Estimates, from a fitted model

# ML-estimated band gap [electron-volts]; ML-estimated Debye temperature [K]; ML-estimated fusion temperature [K]; ML-estimated formation enthalpy [eV/atom]; ML-estimated static dielectric constant
Sm6GeAl2O14 is 5.48 430 2152 -3.5 14.9
indium potassium selenide In1.2K0.2Se2.8 is 1.67 170 953 -0.55 16.5
YInBiS4Br is 1.71 230 1228 -1.2 28.2
RbGeNb0.2Sb0.8O5 is 3.75 390 1459 -2.0 11.3
strontium hafnium titanium oxide SrHf0.2Ti0.8O3 is 3.28 500 2196 -3.5 205
ZnO0.9H0.1 is 3.12 400 1682 -1.7 8.8
Ba6Cd12P8Sb9Sn4 is 0.39 200 1089 -0.49 22.5
rubidium aluminum arsenide Rb3AlAs2 is 1.25 160 1005 -0.64 10.2
tin gallium telluride SnGa4Te7 is 1.23 180 970 -0.43 16.5
osmium platinum fluoride OsPt3F9 is 1.40 200 841 -1.3 5.7
B0.995Y0.005VO4 is 2.92 450 1030 -2.4 7.2
KNa3.2Ag4.8Co21O36 is 1.08 380 1432 -1.2 11.4
Gd(AlS2)3 is 2.89 350 1464 -1.6 13.2
cesium aluminum cadmium selenide CsAl3CdSe6 is 3.08 190 1296 -1.1 8.7
RbK8Al3As6 is 1.36 200 1045 -0.69 10.8
Sr2Bi2Te2S3 is 0.80 200 1263 -1.1 49.5
AsSeF is 2.36 180 525 -1.0 18.2
Pb2SbSe2I3 is 1.54 130 790 -0.42 50
Ca4AlPPb2O12 is 3.21 420 1648 -2.6 15.4
Gd2ScCrO6 is 3.43 490 2631 -3.5 20.8
AlIn3S6 [P21212] is 2.52 250 1281 -0.9 12.1
MgCd2O3 is 3.10 410 1784 -1.9 15.2
CdMn0.3S2.7Zr is 1.56 250 1414 -1.3 22.9
SrY2Te5O14 is 3.71 280 1235 -2.0 17.0